Estimates, from a fitted model

# ML-estimated band gap [eV]; ML-estimated Debye temperature θ_D [K]
Na$_2$Zn$_{0.4}$Be$_{3.6}$B$_4$O$_{11}$ is 5.43 565
Gd$_{1.2}$Sc$_{0.8}$Se$_3$ is 1.16 245
Li4ZnCdSn2S8 is 2.87 292
Rb$_2$NaGaF$_6$ is 8.89 345
Cs1.95K0.05AgBiBr6 is 2.14 137
TlBiSO (No. 166) is 0.95 162
In0.98Ni0.02TaO4 (P2/c) is 4.65 440
Bi$_2$CrNb$_2$O$_{11}$ is 2.40 338
Ca2SO5 (C2/m) is 6.45 440
BaS$_{0.7}$O$_{0.3}$ is 3.45 223
Sr$_3$CaGeN$_4$ is 2.11 352
Ba$_2$TmIn$_{0.3}$Al$_{0.7}$Se$_5$ (No. 36) is 2.46 215
Gd$_4$YbAsS$_9$ is 1.87 272
BaYClO$_2$ is 5.43 331
GaN$_{0.75}$As$_{0.25}$ is 1.62 507
Ca$_2$HfSO$_6$ is 5.14 419